Estimates for ideal, clean interfaces

* rhombohedral Ti5Al2C3(0001) deposited on orthorhombic KCuO2(010): surrogate r2SCAN+rVV10 (remark: this method failed a lab check: work of separation) separation work 0.45 J/m²
* fcc Rh(111) deposited on tetragonal VNi3(112): surrogate r2SCAN+rVV10 separation work 5.17 J/m²
* Be(0001) on HfSiO4(101) (zircon structure): surrogate r2SCAN+rVV10 (remark: this method failed a lab check: a work of adhesion's change between two substrates) ideal work of separation (W_sep) 0.99 J/m²
* tetragonal NbP(001) deposited on chalcopyrite CuAlTe2(110): surrogate r2SCAN+rVV10 (remark: this method failed a lab check: work of separation) separation work 2.31 J/m²
* Pm-3m Cu3Au(100) on P42/mnm TiO2(100): surrogate r2SCAN+rVV10 (remark: this method failed a lab check: work of separation) separation work 1.07 J/m²
* body-centered tetragonal In(001) deposited on cubic SiGe(110): surrogate r2SCAN+rVV10 (remark: this method failed a lab check: work of separation) separation work 1.58 J/m²
* bcc K(100) deposited on tetragonal CoPt(101): surrogate r2SCAN+rVV10 separation work 1.49 J/m²
* cubic LaZn(100) deposited on body-centered tetragonal In(101): surrogate r2SCAN+rVV10 separation work 2 J/m²
* tetragonal NdOBr(001) deposited on cubic TiNiSn(110): surrogate r2SCAN+rVV10 separation work 0.46 J/m²
* fcc Pt(100) deposited on rhombohedral Pt2Te3(0001): surrogate r2SCAN+rVV10 separation work 2.16 J/m²
* Fm-3m Ir(111) on Fm-3m Na2Te(110): surrogate r2SCAN+rVV10 (remark: this method failed a lab check: work of separation) separation work 1.36 J/m²
* cubic LaNi2(100) deposited on cubic ScPt(110): surrogate r2SCAN+rVV10 separation work 2.48 J/m²
* L12 NbIr3(110) deposited on tetragonal AgAuF4(110): surrogate r2SCAN+rVV10 (remark: this method failed a lab check: work of separation) separation work 3.18 J/m²
* rhombohedral Ti8C5(0001) deposited on cubic CoSi(100): surrogate r2SCAN+rVV10 separation work 4.56 J/m²
* cubic LaRu2(100) deposited on orthorhombic La3TaO7(100): surrogate r2SCAN+rVV10 (remark: this method failed a lab check: work of separation) separation work 2.34 J/m²
* tetragonal TiGa3(101) deposited on tetragonal NiSi3P4(100): surrogate r2SCAN+rVV10 (remark: this method failed a lab check: work of separation) separation work 2.45 J/m²